Rough figures, taken from calculations and perturbed at random.

Modelling a complex of a hafnium-on-germanium substitution and a fluorine-on-oxygen substitution in α-quartz germanium(IV) oxide with approximate HSE06 hybrid DFT, one finds that the Eb (neutral defects, energy cost of separating the pair) is about 0.17 eV.
Q: What is the approximate HSE06 hybrid DFT Eb (neutral defects, energy cost of separating the pair) for a complex of an interstitial hydrogen atom and a germanium vacancy in zinc-blende SiGe (alloy with ordered site occupancy) (remark: v_Ge–H_i(0) can rearrange into a lower defect; v_Ge(0) can rearrange into a lower defect)? A: 2.99 eV.
Approximate HSE06 hybrid DFT puts the Eb (neutral defects, energy cost of separating the pair) for a complex of an oxygen self-interstitial and a lanthanum-on-aluminum substitution in alpha-aluminum(III) oxide (R-3c) at about 0.3 eV.
At the approximate HSE06 hybrid DFT level, the Eb (neutral defects, energy cost of separating the pair) for a complex of a silicon vacancy and a phosphorus-on-silicon substitution in 4H-carborundum (remark: P_Si–v_Si can rearrange into a lower defect; v_Si can rearrange into a lower defect) is about 2.46 eV.
With approximate HSE06 hybrid DFT, the Eb (neutral defects, energy cost of separating the pair) for C on O's site next to F on O's site in HfZrO4 (Pc, an ordered alloy) is 2.6 eV.
Approximate HSE06 hybrid DFT | a complex of an oxygen self-interstitial and an oxygen self-interstitial in alpha-quartz silicon(IV) oxide (P3_221) | Eb (neutral defects, energy cost of separating the pair) | 2.5 eV
With the approximate HSE06 hybrid DFT functional, the Eb (neutral defects, energy cost of separating the pair) for a complex of a lithium-on-zinc substitution and an aluminum-on-zinc substitution in indium gallium zinc oxide (InGaZnO4) (P2/m, alloy with ordered site occupancy) works out to about 2.58 eV.
System: a complex of an interstitial lithium atom and a sulfur-on-oxygen substitution in monoclinic gallium sesquioxide; functional: approximate HSE06 hybrid DFT; Eb (neutral defects, energy cost of separating the pair): about 0.3 eV.
When B on Ge's site next to interstitial Li in diamond-cubic Ge (Fd-3m) is treated with approximate HSE06 hybrid DFT, the Eb (neutral defects, energy cost of separating the pair) is about 0.51 eV.
Checked the approximate HSE06 hybrid DFT Eb (neutral defects, energy cost of separating the pair) for a complex of a tin-on-gallium substitution and an oxygen-on-nitrogen substitution in wurtzite gallium mononitride (P6_3mc) and got 1.09 eV.
In the approximate HSE06 hybrid DFT description of C on Al's site next to a vacancy of Al in α-Al2O3 (R-3c) (remark: v_Al can rearrange into a lower defect), the Eb (neutral defects, energy cost of separating the pair) is about 5.1 eV.
Here the Eb (neutral defects, energy cost of separating the pair) for Ge on Y's site next to Ge on Y's site in cubic Y2O3 (Ia-3) is given by approximate HSE06 hybrid DFT as 2.35 eV.
